formula	functional	n-type SBH [eV]
Al3Sc(111) on a LaOBr(001) substrate	ML-r2SCAN+rVV10 with HSE06 band edges	1.47
V(110) on LaGaO3(120) (orthorhombic perovskite structure)	ML-r2SCAN+rVV10 with HSE06 band edges	1.62
Ir(111) on a La-terminated La2SiO5(010) substrate	ML-r2SCAN+rVV10 with HSE06 band edges	3.09
Cu(111) on a CaZrO3(001) substrate	ML-r2SCAN+rVV10 with HSE06 band edges	1.91
Re(0001) on C(111) (diamond structure)	ML-r2SCAN+rVV10 with HSE06 band edges	4.06
Pb(001) on SiO2(100) (rutile structure)	ML-r2SCAN+rVV10 with HSE06 band edges	1.72
Au(111) on a LaPO4(001) substrate	ML-r2SCAN+rVV10 with HSE06 band edges	4.02
NiAl(110) on a PbWO4(001) substrate	ML-r2SCAN+rVV10 with HSE06 band edges	1.25
Pd(111) on ZnF2(110) (rutile structure)	ML-r2SCAN+rVV10 with HSE06 band edges	1.90
Bi(0001) on an AlN(10−10) substrate	ML-r2SCAN+rVV10 with HSE06 band edges	3.20
CoAl(110) on a La2SiO5(100) substrate	ML-r2SCAN+rVV10 with HSE06 band edges	2.69
V(110) on an Al2SiO5(001) substrate	ML-r2SCAN+rVV10 with HSE06 band edges	2.91
Ba(110) on Zr-ended SrZrO3(010) (orthorhombic perovskite structure)	ML-r2SCAN+rVV10 with HSE06 band edges	0.31
In(101) on a β-gallia-type Al2O3(100) substrate	ML-r2SCAN+rVV10 with HSE06 band edges	2.43
La(111) on a La2SiO5(−101) substrate	ML-r2SCAN+rVV10 with HSE06 band edges	1.54
Ag(111) on an YTaO4(−111) substrate	ML-r2SCAN+rVV10 with HSE06 band edges	1.72